Machine-learning estimates, not calculations

ML-predicted r²SCAN+rVV10 run on Pnma LaFeO3(100) on P21/c Ca3WO6(010) finished: ideal work of separation = 2.7 J/m2
ML-predicted r²SCAN+rVV10 run on tetragonal ZrAl3(001)/tetragonal Cu2ZnSnSe4(001) (remark: this method failed a lab check: work of separation) finished: ideal work of separation = 1.9 J/m2
ML-predicted r²SCAN+rVV10 run on fcc Cu(111)/rhombohedral Bi2GeTe4(0001) (remark: this method failed a lab check: work of separation) finished: ideal work of separation = 1.1 J/m2
ML-predicted r²SCAN+rVV10 run on Pm-3m LaSn3(100) on P-3m1 TiSe2(0001) finished: ideal work of separation = 1.2 J/m2
ML-predicted r²SCAN+rVV10 run on P-62m TaN(10-11) on Pm-3n Nb3Au(110) finished: ideal work of separation = 4.3 J/m2
ML-predicted r²SCAN+rVV10 run on Sc(0001)/SnO2(100) (rutile structure) stack (remark: this method failed a lab check: a work of adhesion's change between two substrates) finished: ideal work of separation = 6.1 J/m2
ML-predicted r²SCAN+rVV10 run on 3C-Ag(100)/TiSi2(001) [Cmcm] finished: ideal work of separation = 2.1 J/m2
ML-predicted r²SCAN+rVV10 run on monoclinic SrGa4O7(001)/cubic PbTe(110) finished: ideal work of separation = 0.9 J/m2
ML-predicted r²SCAN+rVV10 run on cubic TiRu(110)/γ-Ni(110) finished: ideal work of separation = 5.1 J/m2
ML-predicted r²SCAN+rVV10 run on Fd-3m TiW(110) [bcc (110)] on P6/mmm MgB2(10-11) finished: ideal work of separation = 4.2 J/m2
ML-predicted r²SCAN+rVV10 run on tetragonal CoPt(001)/hexagonal VB2(10-11) finished: ideal work of separation = 4.7 J/m2
ML-predicted r²SCAN+rVV10 run on Ca(001)/Ta-terminated Ta2B(001) (CuAl2 structure) stack (remark: this method has passed no lab check, and failed one on pairs that react) finished: ideal work of separation = 2 J/m2
ML-predicted r²SCAN+rVV10 run on tetragonal CuAl2(101)/cubic LaSn3(100) finished: ideal work of separation = 1.7 J/m2
ML-predicted r²SCAN+rVV10 run on hexagonal YB2(11-20)/scheelite-type CaWO4(112) (remark: this method failed a lab check: work of separation) finished: ideal work of separation = 1.1 J/m2
ML-predicted r²SCAN+rVV10 run on tetragonal ZrSiSe(001)/tetragonal Cu2HgGeS4(001) (remark: this method failed a lab check: work of separation) finished: ideal work of separation = 0.3 J/m2
ML-predicted r²SCAN+rVV10 run on Pb(001)/Si-terminated CoSi(111) (FeSi structure) stack (remark: this method has passed no lab check, and failed one on pairs that react) finished: ideal work of separation = 1.9 J/m2
ML-predicted r²SCAN+rVV10 run on B2 PrCd(100)/tetragonal PaAs2(001) finished: ideal work of separation = 2.2 J/m2
ML-predicted r²SCAN+rVV10 run on cubic V3Si(100)/B3 BeTe(110) (remark: this method failed a lab check: work of separation) finished: ideal work of separation = 1.6 J/m2
ML-predicted r²SCAN+rVV10 run on Fm-3m Yb(100) on I4/mmm K2MgH4(001) (remark: this method failed a lab check: work of separation) finished: ideal work of separation = 0.5 J/m2
ML-predicted r²SCAN+rVV10 run on hexagonal Ti2AlC(0001)/rhombohedral MgB9N(0001) (remark: this method failed a lab check: work of separation) finished: ideal work of separation = 3.7 J/m2
ML-predicted r²SCAN+rVV10 run on P21/m MoTe2(001) on P63/mmc Nb2AlC(10-10) finished: ideal work of separation = 0.9 J/m2
ML-predicted r²SCAN+rVV10 run on cubic CdS(111)A/InSe(0001) [P6_3/mmc] finished: ideal work of separation = 0.3 J/m2
ML-predicted r²SCAN+rVV10 run on K(110)/InTaO4(−111) (wolframite structure) stack (remark: this method failed a lab check: a work of adhesion's change between two substrates) finished: ideal work of separation = 1 J/m2
ML-predicted r²SCAN+rVV10 run on cubic MgTe2(100)/orthorhombic CsCuO(100) finished: ideal work of separation = 0.5 J/m2